Estimated by a model fitted to DFT

cubic CuI(110) on orthorhombic Ag2BaSnS4(001)
functional: surrogate r2SCAN+rVV10
interfacial work of separation: 0.3 J m⁻²

I4/mcm Cr5B3(001) on I4/mmm WSi2(110)
functional: surrogate r2SCAN+rVV10
interfacial work of separation: 5.5 J m⁻²